Predictions of a model fitted to DFT for materials that may not exist (not calculations).

## Ra4CaCuSi8B4O28 [Fmm2], (100) surface
ML-r2SCAN results
IP: 6.44 eV

## TlGdLu2O6 [Pmc21], (102) surface
ML-r2SCAN results
IP: 5.53 eV